compound	method	remark	elastic modulus [GPa]
55.1ZrO2–13.8Al2O3–25.1HfO2–6Ta2O5 glass (mol%)	ML-r2SCAN+rVV10	a learned potential made the glass	139
amorphous Hf54La26Ti20 oxynitride with 38% N	ML-r2SCAN+rVV10	a learned potential made the glass	125
Fe46B41Zr13 glass	ML-DFT (r2SCAN)	a learned potential made the glass; the modulus is about 15% above a fully relaxed glass's	200
Ge22Te29Se49 glass	ML-r2SCAN+rVV10	a learned potential made the glass	15.8
C93B7 glass (3.311 g/cc)	ML-r2SCAN+rVV10	a learned potential made the glass	723
Hf0.92Al0.08O0.784N0.784 glass	ML-r2SCAN+rVV10	a learned potential made the glass	167
As9Se80S11 glass	ML-r2SCAN+rVV10	a learned potential made the glass	11.6
52.7SiO2–30.1HfO2–7.5Y2O3–9.7TiO2 glass (mol%)	ML-r2SCAN+rVV10	a learned potential made the glass	91
glassy Fe58Co15P20B7	ML-DFT (r2SCAN)	a learned potential made the glass; the modulus is about 15% above a fully relaxed glass's	155
amorphous Fe43Zr19Co19Ga19	ML-DFT (r2SCAN)	a learned potential made the glass; the modulus is about 15% above a fully relaxed glass's	116
58.3Al2O3–15.7B2O3–26.1GeO2 glass (mol%)	ML-r2SCAN+rVV10	a learned potential made the glass	127
34.4Li2O–47.3SiO2–18.3In2O3 glass (mol%)	ML-r2SCAN+rVV10	a learned potential made the glass	82
amorphous Al51Hf45Lu4 oxide	ML-r2SCAN+rVV10	a learned potential made the glass	152
As5Se92Ge3 glass	ML-r2SCAN+rVV10	a learned potential made the glass	11.7
glassy W54Co21B25	ML-DFT (r2SCAN)	a learned potential made the glass; the modulus is about 15% above a fully relaxed glass's	257
39.5Ta2O5–28.6B2O3–31.9MgO glass (mol%)	ML-r2SCAN+rVV10	a learned potential made the glass	82
52.9SnO2–23.2Al2O3–18.1GeO2–5.8In2O3 glass (mol%)	ML-r2SCAN+rVV10	a learned potential made the glass	132
amorphous Ni54B23Ca19Al4 oxide	ML-r2SCAN+rVV10	a learned potential made the glass	78
amorphous Hf43La32Y25 oxide	ML-r2SCAN+rVV10	a learned potential made the glass	110
55Sc2O3–17.1TiO2–17.1WO3–10.9HfO2 glass (mol%)	ML-r2SCAN+rVV10	a learned potential made the glass	124
80Nb2O5–20B2O3 glass (mol%)	ML-r2SCAN+rVV10	a learned potential made the glass	61
glassy Zn66Ni34 (2.191 g/cc)	ML-r2SCAN+rVV10	a learned potential made the glass	101
Si27Ge26Se47 glass	ML-r2SCAN+rVV10	a learned potential made the glass	31.8
Al0.75Ga0.25O0.734N0.51 glass	ML-r2SCAN+rVV10	a learned potential made the glass	176
amorphous Si66W34 oxide	ML-r2SCAN+rVV10	a learned potential made the glass	47.6
glassy Co84Ta8Ge8	ML-DFT (r2SCAN)	a learned potential made the glass; the modulus is about 15% above a fully relaxed glass's	157
69.9SiO2–11.4Al2O3–9La2O3–9.6TiO2 glass (mol%)	ML-r2SCAN+rVV10	a learned potential made the glass	75
Hf0.53Al0.37Si0.1O1.483N0.222 glass	ML-r2SCAN+rVV10	a learned potential made the glass	152
glassy Ni87P13	ML-DFT (r2SCAN)	a learned potential made the glass; the modulus is about 15% above a fully relaxed glass's	120
glassy Ti93Cu7 (3.029 g/cc)	ML-r2SCAN+rVV10	a learned potential made the glass	153
amorphous S57Si21Ga16Ge6 oxide	ML-r2SCAN+rVV10	a learned potential made the glass	48.4
amorphous Hf71Zr18Si11 oxide	ML-r2SCAN+rVV10	a learned potential made the glass	139